{"compound": "a-In0.67Si0.17Hf0.16Ox", "method": "ML-r2SCAN+rVV10", "remark": "a learned potential made the glass", "elastic modulus [GPa]": 105}
{"compound": "a-Al0.59Ti0.23Si0.18Ox", "method": "ML-r2SCAN+rVV10", "remark": "a learned potential made the glass", "elastic modulus [GPa]": 127}
{"compound": "amorphous Ni76Zn24", "method": "ML-DFT-r2SCAN", "remark": "a learned potential made the glass; the modulus is about 15% above a fully relaxed glass's", "elastic modulus [GPa]": 115}
{"compound": "a-Ba0.9La0.1Ox", "method": "ML-r2SCAN+rVV10", "remark": "a learned potential made the glass", "elastic modulus [GPa]": 37.9}
{"compound": "amorphous Ga29Si25S46", "method": "ML-r2SCAN+rVV10", "remark": "a learned potential made the glass", "elastic modulus [GPa]": 51.7}
{"compound": "a-Hf0.72Mg0.28Ox", "method": "ML-r2SCAN+rVV10", "remark": "a learned potential made the glass", "elastic modulus [GPa]": 147}
{"compound": "amorphous aluminum silicon oxynitride (Al0.67Si0.33O0.412N0.836)", "method": "ML-r2SCAN+rVV10", "remark": "a learned potential made the glass", "elastic modulus [GPa]": 212}
{"compound": "Fe0.57Ni0.39Si0.04 metallic glass", "method": "ML-DFT-r2SCAN", "remark": "a learned potential made the glass; the modulus is about 15% above a fully relaxed glass's", "elastic modulus [GPa]": 141}